## Nb₂V₂Ga₂O₁₃ (P2₁/c)
ML-r²SCAN+U results
static permittivity: 17.1

## BaFeV2O7 (Pnma)
ML-r2SCAN meta-GGA results
static permittivity: 12.3

## Rb₂NiF₄ (I4̄m2)
ML-r²SCAN+U and HSE06 results
static permittivity: 5.75

## Mg₂Mn₃V₆Sn₄O₂₄ (P4̄m2)
ML-r²SCAN+U, with HSE06's ε∞ results
static permittivity: 14.8

## SrZn₄Cd₄As₆ (R3̄)
ML-r²SCAN and r²SCAN+rVV10 results
static permittivity: 27.6

## La₁₀Bi₈O₂₇ (P1)
ML-r2SCAN meta-GGA results
static permittivity: 21.0

## La₂YO₄Br (P4/mmm)
ML-r²SCAN0 results
static permittivity: 15.7

## CuSnP₂O₇ (P2₁/m)
ML-r²SCAN+U and HSE06 results
static permittivity: 10.1